## Pr3YGe2C (space group Immm)
ML-HSE06 hybrid DFT results
remark: 4f levels left out
estimated E$_g$: 0.00 eV

## Be$_2$S$_2$Cl$_3$ (space group P$\bar{1}$)
ML-HSE06 hybrid DFT results
estimated E$_g$: 3.09 eV

## Sr$_6$Fe$_{10}$B$_{12}$Rh$_5$ (space group Pm)
ML-HSE06 hybrid DFT results
estimated E$_g$: 0.00 eV

## Ba$_2$InTaO$_6$ (space group I4/m)
ML-DD-r2SCANH with spin-orbit coupling results
estimated E$_g$: 6.79 eV

## Na$_2$Sr$_2$Fe$_{11}$BiO$_{22}$ (space group P2$_1$/m)
ML-HSE06 hybrid DFT results
estimated E$_g$: 1.97 eV

## LiMg$_2$AlTe$_4$ (space group I$\bar{4}$2m)
ML-HSE06 hybrid DFT results
estimated E$_g$: 3.22 eV

## BeGeAs$_2$ (space group I$\bar{4}$2d)
ML-HSE06+D3 results
estimated E$_g$: 1.26 eV

## Sc(SH)3 (space group P63/m)
ML-HSE06 hybrid DFT results
estimated E$_g$: 2.91 eV